Estimates for ideal, clean interfaces

With surrogate r2SCAN+rVV10, we obtain for Pd13Te3(100) [Fd-3m] on an InTe(100) [Fm-3m] substrate an ideal work of separation of 1.8 J m-2.
With surrogate r2SCAN+rVV10, we obtain for Ti5Si3(10-10) [P6_3/mcm] on a GeTe(111) [Fm-3m] substrate (remark: this method failed a lab check: work of separation) an ideal work of separation of 2.7 J m-2.
Calculations on Cu2ZnGeSe4(001) [I-42m] on a PbClF(001) [P4/nmm] substrate with surrogate r2SCAN+rVV10 yield an ideal work of separation of 0.4 J m-2.
With surrogate r2SCAN+rVV10, we obtain for ZrSi2(001) [Cmcm] on a TaN(11-20) [P-62m] substrate an ideal work of separation of 2.5 J m-2.
With surrogate r2SCAN+rVV10, we obtain for P63/mmc Ru(10-10) on I4/mcm Hf2Si(211) an ideal work of separation of 5.4 J m-2.
Calculations on R-3m SrSn2As2(0001) on Pnma CuSbS2(001) with surrogate r2SCAN+rVV10 (remark: this method failed a lab check: work of separation) yield an ideal work of separation of 0.5 J m-2.
Calculations on NiB(010) [Cmcm] on a CuTe(001) [Pmmn] substrate with surrogate r2SCAN+rVV10 yield an ideal work of separation of 0.8 J m-2.
Calculations on R-3 Mo3Te4(10-11) on F-43m BeSe(110) with surrogate r2SCAN+rVV10 (remark: this method failed a lab check: work of separation) yield an ideal work of separation of 0.3 J m-2.
With surrogate r2SCAN+rVV10, we obtain for I4/m Nb21S8(100) on P63/mmc Zr(0001) an ideal work of separation of 3.6 J m-2.
With surrogate r2SCAN+rVV10, we obtain for MoP(10-11) [P-6m2] on a Mn2Au(103) [I4/mmm] substrate an ideal work of separation of 3 J m-2.
Calculations on GaSe(0001) [P-6m2] on a ZnS(10-10) [P6_3mc] substrate with surrogate r2SCAN+rVV10 yield an ideal work of separation of 0.3 J m-2.
With surrogate r2SCAN+rVV10, we obtain for Fm-3m LiI(100) on P4/nmm BiOF(001) an ideal work of separation of 0.5 J m-2.
Calculations on NiSi2(111) [Fm-3m] on a ScAl3(111) [Pm-3m] substrate with surrogate r2SCAN+rVV10 yield an ideal work of separation of 2.1 J m-2.
Calculations on the MgO(001)–AgMg(110) interface with surrogate r2SCAN+rVV10 (remark: this method failed a lab check: a work of adhesion's change between two substrates) yield an ideal work of separation of 0.5 J m-2.
Calculations on VRh3(111) [Pm-3m] on a LiO(0001) [P6_3/mmc] substrate with surrogate r2SCAN+rVV10 (remark: this method failed a lab check: work of separation) yield an ideal work of separation of 1.1 J m-2.
Calculations on Mo3Ga(100) [Pm-3n] on a TaN(100) [Fm-3m] substrate with surrogate r2SCAN+rVV10 yield an ideal work of separation of 3.4 J m-2.
Calculations on I4/mcm Mo5Ge3(110) on P42/n Nb3Si(110) with surrogate r2SCAN+rVV10 yield an ideal work of separation of 4.9 J m-2.
Calculations on ZrSi2(001) [Cmcm] on a PaN(100) [Fm-3m] substrate with surrogate r2SCAN+rVV10 yield an ideal work of separation of 2.3 J m-2.
Calculations on I41/amd Sn(110) on R-3m NaYS2(10-14) with surrogate r2SCAN+rVV10 (remark: this method failed a lab check: work of separation) yield an ideal work of separation of 0.5 J m-2.
With surrogate r2SCAN+rVV10, we obtain for AuZn(111) [Pm-3m] on a Ti(10-11) [P6_3/mmc] substrate an ideal work of separation of 3.6 J m-2.
Calculations on La(111) [Fm-3m] on an AlN(0001)B [P6_3mc] substrate with surrogate r2SCAN+rVV10 (remark: this method failed a lab check: work of separation) yield an ideal work of separation of 2.6 J m-2.
Calculations on LiPb(01-12) [R-3m] on a NaF(100) [Fm-3m] substrate with surrogate r2SCAN+rVV10 (remark: this method failed a lab check: work of separation) yield an ideal work of separation of 0.4 J m-2.
Calculations on R-3m Bi2Te3(0001) on P63/mmc Na3P(0001) with surrogate r2SCAN+rVV10 yield an ideal work of separation of 0.5 J m-2.
With surrogate r2SCAN+rVV10, we obtain for GaN(10-10) [P6_3mc] on an YVO4(110) [I4_1/amd] substrate an ideal work of separation of 1.3 J m-2.
Calculations on Zr3Si(110) [P4_2/n] on a MgTiO3(01-12) [R-3] substrate with surrogate r2SCAN+rVV10 (remark: this method failed a lab check: work of separation) yield an ideal work of separation of 2.5 J m-2.
Calculations on R-3c Al2O3(0001) on P21 Te2O5(100) with surrogate r2SCAN+rVV10 yield an ideal work of separation of 1.4 J m-2.
Calculations on FeAl6(100) [Cmcm] on a Pd16S7(110) [I-43m] substrate with surrogate r2SCAN+rVV10 yield an ideal work of separation of 3.6 J m-2.
With surrogate r2SCAN+rVV10, we obtain for R-3m Bi(01-15) on Pnma ScAlO3(110) (remark: this method failed a lab check: work of separation) an ideal work of separation of 0.5 J m-2.
With surrogate r2SCAN+rVV10, we obtain for HfO2(001) [P4_2/nmc] on a SrCl2(111) [Fm-3m] substrate an ideal work of separation of 0.4 J m-2.
Calculations on BiGaO3(100) [Pcca] on a BeS(110) [F-43m] substrate with surrogate r2SCAN+rVV10 yield an ideal work of separation of 1.1 J m-2.
Calculations on HoTe(100) [Fm-3m] on a BaAgP(10-12) [P6_3/mmc] substrate with surrogate r2SCAN+rVV10 (remark: this method failed a lab check: work of separation) yield an ideal work of separation of 1 J m-2.
Calculations on Ru(10-10) [P6_3/mmc] on a ThRh3(100) [Pm-3m] substrate with surrogate r2SCAN+rVV10 yield an ideal work of separation of 5 J m-2.